Ca6SbP3O16 [P-1] | ML-HSE06 hybrid DFT | ε_inf 2.9